NaInO2 (space group R-3c) by ML-HSE06 hybrid DFT → electronic contribution to the dielectric constant 3.44
Co5Al4Si2 (cobalt aluminum silicide) (space group P-3m1) by ML-r2SCAN meta-GGA → ΔHf -0.48 eV/atom
β-Al0.5In0.25Ga1.25O3/β-(Al0.625Ga0.375)2O3 heterostructure, pseudomorphic on β-Ga2O3(−201) by an ML model of a dielectric-dependent hybrid+SOC (remark: this method failed a lab check) → valence band offset ΔEv (positive if lower in β-Al1.25Ga0.75O3) 0.43 eV
As1 Cu2 K1 S4(101) (space group I-42m), from the bulk band edges by ML-HSE06 hybrid DFT → VBM depth below vacuum 4.42 eV
Nb15Mo intermetallic (space group Cmmm) by ML-r2SCAN meta-GGA → ωp 7.13 eV
InP/AlAsP (6.25% P) heterostructure, pseudomorphic on GaAs(001) by ML-HSE06+SOC (remark: this method failed a lab check) → conduction band offset ΔEc (positive if lower in InP) 0.29 eV
LaNbSi (space group I4/mmm), La and Nb on each other's sites, charge: 0 by ML-r2SCAN meta-GGA → ΔE for site exchange of a nearby atom pair 2.36 eV
F1 La3 Mo4 O16 (space group P-1), Dy atom occupying a La lattice site, in the growth regime where the defect forms most readily by ML-r2SCAN with HSE06 band edges (remark: further charges may be stable) → defect formation energy with EF halfway between the VBM and CBM 0.32 eV
octalithium silicate(11-20) (space group P63cm) by ML-r2SCAN meta-GGA → VBM depth below vacuum 4.43 eV
Ba(ClO3)2·H2O (space group C2/c), Sb atom occupying an O lattice site by ML-r2SCAN with HSE06 band edges (remark: further charges may be stable) → (0/-) thermodynamic transition level above the valence band edge 3.84 eV
HfSn/AlSb(110) interface by ML-r2SCAN meta-GGA → interface energy 0.61 J/m²
BaBe2Te3 (barium beryllium telluride) (space group Imm2), (111) surface plane by ML-r2SCAN meta-GGA → VBM depth below vacuum 4.88 eV